Estimated by a model fitted to DFT

Calculations on BaAg5(0001) on top of Cu3Al(001) with estimated r2SCAN+rVV10 yield a work of separation of 2.21 J/m².
Calculations on NaHF2(11-20) on top of HfO2(010) [Pbca] with estimated r2SCAN+rVV10 yield a work of separation of 1.46 J/m².
Calculations on Zn(0001) on MgO(110) (rock salt structure) with estimated r2SCAN+rVV10 (remark: this method failed a lab check: a work of adhesion's change between two substrates) yield a work of separation of 1.47 J/m².
Calculations on Sr3V2O8(01-12) on top of Sb2S3(100) with estimated r2SCAN+rVV10 yield a work of separation of 0.41 J/m².
With estimated r2SCAN+rVV10, we obtain for TbAs(100) on top of TiNiSn(110) (remark: this method failed a lab check: work of separation) a work of separation of 1.93 J/m².
Calculations on Pm-3m BaSnO3(110) on C2/m AlWO4(20-1) with estimated r2SCAN+rVV10 yield a work of separation of 0.8 J/m².
Calculations on K3OI(100) on top of Si(100) with estimated r2SCAN+rVV10 yield a work of separation of 2.54 J/m².
Calculations on Pm-3m ScAl3(110) on Fm-3m CrN(100) with estimated r2SCAN+rVV10 (remark: this method failed a lab check: work of separation) yield a work of separation of 2.12 J/m².
Calculations on Sr(111) on a MoSi2(110) substrate with estimated r2SCAN+rVV10 (remark: this method has passed no lab check, and failed one on pairs that react) yield a work of separation of 1.64 J/m².
With estimated r2SCAN+rVV10, we obtain for ThN(111) on top of AlInN2(010) [wurtzite (10-10)] (remark: this method failed a lab check: work of separation) a work of separation of 3.15 J/m².
Calculations on Pt(111) on top of PtF4(100) with estimated r2SCAN+rVV10 (remark: this method failed a lab check: work of separation) yield a work of separation of 1.39 J/m².
With estimated r2SCAN+rVV10, we obtain for P63/mmc Ru(0001) on P21/c Ba2Bi2O5(011) (remark: this method failed a lab check: work of separation) a work of separation of 1.3 J/m².
With estimated r2SCAN+rVV10, we obtain for CuZn(110) on a Li2O(110) substrate (remark: this method failed a lab check: a work of adhesion's change between two substrates) a work of separation of 1.06 J/m².
Calculations on YSe(100) on top of Ba2MgWO6(100) with estimated r2SCAN+rVV10 (remark: this method failed a lab check: work of separation) yield a work of separation of 2.28 J/m².
Calculations on Pt2Te3(0001) on top of TiO2(101) [I41/amd] with estimated r2SCAN+rVV10 (remark: this method failed a lab check: work of separation) yield a work of separation of 0.33 J/m².
With estimated r2SCAN+rVV10, we obtain for TiRe(100) on top of InAs(100) (remark: this method failed a lab check: work of separation) a work of separation of 3.35 J/m².